Output of a DFT surrogate (not calculations)

| Compound | Space group | System | Functional | Remark | Result |
|---|---|---|---|---|---|
| amorphous Si96As4 oxide | - | - | ML-r²SCAN with HSE06's shift | a learned potential made the glass; this method failed a lab check | predicted optical gap E_opt from Tauc extrapolation 7.1 eV |
| GaBi25O39 | #1 | substitutional Sn on the Bi site (SnBi) | ML-r²SCAN with HSE06 band edges | further charges may be stable | (-1/0) CTL above the VBM 1.9 eV |
| amorphous Sb45Se55 | - | - | ML-r²SCAN+D3 | a learned potential made the glass | predicted energy gap excluding band tails 1.3 eV |
| SnB4O7 (tin(II) tetraborate) | #63 | - | ML-HSE06 | - | electronic part of the relative permittivity (ε_el) 3.6 |
| RbNaHfF6 | P-31c | - | ML-r2SCAN | - | effective mass of electrons 0.6 m₀ |
| EuTaO4 (europium tantalate) | #166 | neutral O-site vacancy (VO), under oxygen-rich conditions | ML-r2SCAN | - | ΔE_f 4.2 eV |
| AlIrHfMg | #216 | (110) slab, from the bulk band edges | ML-HSE06 | - | ionization potential (IP) 4.2 eV |
| Ba3Nb2O18P4 | #2 | substitutional In on the O site (InO), in the growth regime where the defect forms most readily | ML-r²SCAN with HSE06 band edges | further charges may be stable | defect formation enthalpy with the Fermi energy at midgap 1.2 eV |